# Properties predicted by machine learning for known or invented materials (not calculations)

Within ML-r2SCAN meta-GGA, KAl3Ge2O9 (P63/mmc, hexagonal) is found to have a modulus of elasticity in shear of 65 GPa.
I-42d AgInS2(101) on I-42d AgAlSe2(110) was studied in ML-r2SCAN+rVV10 with HSE06 band edges, where its valence band offset (film relative to the substrate) equals 0.10 eV.
Within ML-r2SCAN+rVV10, Na(110) on ZrO2(210) (polar orthorhombic hafnia structure) (remark: this method failed a lab check) is found to have an interfacial cleavage energy of 0.87 J/m^2.
TlCoNbSe3 (P21/m) (at 300 K) was studied in ML-r2SCAN+rVV10, where its lattice thermal conductivity κl in the absence of isotopic disorder equals 1.18 W m⁻¹ K⁻¹.
Bi2Ge3Te6 (P63mc) was studied in ML-r2SCAN meta-GGA, where its modulus of elasticity in shear equals 15.3 GPa.
Within ML-r2SCAN meta-GGA, amorphous Ge29Sb19Se52 (remark: a learned potential made the glass) is found to have an εs of 21.0.
Within ML-r2SCAN+rVV10, a ZnO(0001)A/SrZn2P2(0001) stack (remark: this method failed a lab check) is found to have a work of separation (WoS) of 1.65 J/m^2.
Fm-3m MgO(100) on P21/c LaTaO4(100) was studied in ML-r2SCAN+rVV10 (remark: this method failed a lab check), where its work of separation (WoS) equals 0.79 J/m^2.
A neutral iodine monovacancy in LaAgI (P-3m1, trigonal) (I-rich) was studied in ML-r2SCAN+rVV10, where its formation energy E_f equals 3.11 eV.
KRbNaPuO5 (Cmm2) was studied in ML-r2SCAN meta-GGA, where its hole mass equals 6.9 m_0.
Within ML-r2SCAN meta-GGA, a-Ti0.55Pd0.38Ca0.07 (remark: a learned potential made the glass) is found to have a mass density ρm of 6.69 g/cm3.
Within ML-r2SCAN+rVV10 with HSE06 band edges, BAs(110) on top of AlGaAs2(112) [zincblende (110)] is found to have a valence band offset (film relative to the substrate) of 0.53 eV.